Machine-learning estimates for real and hypothetical materials (not first-principles results):

ML-r2SCAN+U run on Cu2Al2MnHfCaO9 (space group P-1, #2) finished: estimated band gap = 0.80 eV